These calculated values have been blurred a little, so none is exact

Compound, Space group, System, Theory, Remark, Result
ZB gallium monoarsenide, -, As-site vacancy complexed with a Ga-site vacancy (V_{As}–V_{Ga}), approximate DFT-HSE06, v_As can rearrange into a lower defect; v_Ga can rearrange into a lower defect, E_bind (energy released on pairing) for neutral defects 2.98 eV
4H-carborundum, P6_3mc, substitutional Sc on the Si site complexed with an interstitial F atom (Sc_{Si}–F_{i}), approximate DFT-HSE06, -, E_bind (energy released on pairing) for EF at the CBM -0.32 eV
monoclinic HfO2, P21/c, Ba on Hf's site next to Si on Hf's site, approximate DFT-HSE06, the host may rearrange around Ba_Hf–Si_Hf(+1); a lower state of Ba_Hf–Si_Hf(+1) may be missing; the host may rearrange around Ba_Hf(+1); a lower state of Ba_Hf(+1) may be missing, E_bind (energy released on pairing) for Ba_{Hf}^{•} + Si_{Hf}^{×} ⇌ (Ba_{Hf}–Si_{Hf})^{•} 1.9 eV
α-quartz SiO2, P3221, S on O's site next to a vacancy of Si, approximate DFT-HSE06, -, (2+/0) thermodynamic transition level above the valence band edge 4.06 eV
HfSiO4, I41/amd, Al on Si's site next to N on O's site, approximate DFT-HSE06, Al_Si–N_O(+6) has rearranged away from the named sites; Al_Si–N_O(+6) may not be converged; N_O(+5) may not be converged; the host may rearrange around N_O(+5), E_bind (energy released on pairing) for Al_{Si}^{•} + N_{O}^{•••••} ⇌ (Al_{Si}–N_{O})^{••••••} 4.72 eV
wurtzite aluminium nitride, -, substitutional Li on the Al site complexed with substitutional Mg on the Al site (Li_{Al}–Mg_{Al}), approximate DFT-HSE06, -, E_bind (energy released on pairing) for Li_{Al}^{×} + Mg_{Al}′ ⇌ (Li_{Al}–Mg_{Al})′ 0.58 eV
zincite (zinc monoxide), -, substitutional Si on the Zn site complexed with a Zn-site vacancy (Si_{Zn}–V_{Zn}), approximate DFT-HSE06, -, E_bind (energy released on pairing) for Si_{Zn}^{••} + V_{Zn}^{×} ⇌ (Si_{Zn}–V_{Zn})^{••} 1.09 eV
wurtzite gallium mononitride, -, substitutional B on the Ga site complexed with substitutional C on the N site (B_{Ga}–C_{N}), approximate DFT-HSE06, B_Ga–C_N(+4) has rearranged away from the named sites; B_Ga–C_N(+3) has rearranged away from the named sites, (4+/3+) thermodynamic transition level below the conduction band edge 3.12 eV
zinc-blende AlAs, F-43m, Si on Al's site next to Te on As's site, approximate DFT-HSE06, -, E_bind (energy released on pairing) for neutral defects 0.88 eV
diamond cubic elemental silicon, -, Sn substitutional complexed with a Zn substitutional (Sn_{Si}–Zn_{Si}), approximate DFT-HSE06, -, E_bind (energy released on pairing) for Sn_{Si}^{×} + Zn_{Si}^{×} ⇌ (Sn_{Si}–Zn_{Si})^{×} 0.45 eV
rocksalt magnesium monoxide, -, substitutional N on the O site complexed with substitutional Na on the Mg site (N_{O}–Na_{Mg}), approximate DFT-HSE06, -, E_bind (energy released on pairing) for N_{O}′ + Na_{Mg}′ ⇌ (N_{O}–Na_{Mg})′′ -0.72 eV
baddeleyite (zirconium(IV) oxide), -, substitutional Hf on the Zr site complexed with substitutional Ta on the Zr site (Hf_{Zr}–Ta_{Zr}), approximate DFT-HSE06, -, E_bind (energy released on pairing) for EF at the CBM 0.15 eV
monoclinic ordered Hf0.5Zr0.5O2, Pc, "substitutional Ga on the Hf site complexed with substitutional W on the Hf site (Ga_{Hf}–W_{Hf}), ordered alloy", approximate DFT-HSE06, a level of Ga_Hf–W_Hf may be missing, E_bind (energy released on pairing) for Ga_{Hf}′ + W_{Hf}′ ⇌ (Ga_{Hf}–W_{Hf})′′ -0.06 eV
bixbyite diindium trioxide, Ia-3, substitutional C on the O site complexed with substitutional Sn on the In site (C_{O}–Sn_{In}), approximate DFT-HSE06, at or just beyond a band edge in HSE06, (0/−) thermodynamic transition level above the valence band edge 3.06 eV
monoclinic gallium sesquioxide, -, substitutional N on the O site complexed with substitutional Zn on the Ga site (N_{O}–Zn_{Ga}), approximate DFT-HSE06, -, E_bind (energy released on pairing) for EF at midgap 0.14 eV
cubic boron nitride (BN), F-43m, substitutional Si on the B site complexed with a N-site vacancy (Si_{B}–V_{N}), approximate DFT-HSE06, -, (2+/+) thermodynamic transition level above the valence band edge 2.29 eV